# A fitted model's guesses

When triclinic C7H10FN3O3S (space group P-1, triclinic) is calculated with ML-DFT-HSE06, the estimated energy gap is 4.51 eV.

When hexagonal Co2CaSr4O6S2 (space group P-6, hexagonal) is calculated with ML-DFT-HSE06, the estimated energy gap is 2.62 eV.